To the reader: each result here is what a machine-learned model estimates the named functional would give, not a calculation or measurement. Some random noise has been added.

With ML-DFT (r2SCAN), the bulk-to-interface segregation energy for C on a host lattice site at the interface that Ge(110) forms with VSi₂ (remark: an idealized interface) is -0.9 eV.
Here the segregation energy for the IrO₂/Ge(100) heterointerface hosting interstitial H (remark: an idealized interface) is given by ML-DFT (r2SCAN) as -1.03 eV.
For reference, the ML-DFT (r2SCAN) bulk-to-interface segregation energy for Te occupying one Si site placed at the Ca₅Ge₃-on-Si(100) interface (remark: an idealized interface) is about -2.1 eV.
For the segregation energy per dopant atom of a single W interstitial at the boundary between SiGe(110) and a film of Ca₅Ge₃ (remark: an idealized interface), ML-DFT (r2SCAN) yields about -1.2 eV.
For the bulk-to-interface transfer energy (dopant energy at the best interface site minus that in the semiconductor) of the PtGe₂/Si(110) heterointerface hosting interstitial Fe (remark: an idealized interface), ML-DFT (r2SCAN) yields -1.77 eV.
Our ML-DFT (r2SCAN) estimate of the interface segregation energy (referenced to the dopant inside the semiconductor, negative if the best interface site attracts it) for one Co atom in an interstitial position at the plane of contact between TaIr₃ (relaxed from COD 1538001) and Si(110) (remark: an idealized interface) is -1.9 eV.
Turning to Te on a host lattice site at the interface between IrO₂ and Si(100) (remark: an idealized interface), the ML-DFT (r2SCAN) dopant segregation energy amounts to about -2.5 eV.
For the Co interstitial at the boundary between Si(110) and a film of Sn (remark: an idealized interface), the ML-DFT (r2SCAN) best-site segregation energy is about -1.7 eV.
The value we adopt for the ML-DFT (r2SCAN) dopant segregation energy (best interface site relative to the semiconductor interior, negative if the interface is preferred) of one Ru atom in an interstitial position at the Si(100) face beneath a layer of Ba (remark: an idealized interface) is -1.4 eV.
The ML-DFT (r2SCAN) prediction for the energy of segregation (dopant at the optimal interface site minus dopant in the semiconductor) of a single In atom replacing Si at an interface site in the NbGe₂ (CrSi2 type)/Si(110) stack (remark: an idealized interface) is -1.4 eV.
Entry for an extra Li atom between lattice sites sitting between the ZrVSi (relaxed from COD 9008332) film and the Si(110) surface (remark: an idealized interface): ML-DFT (r2SCAN) interfacial dopant segregation energy = about -0.49 eV.
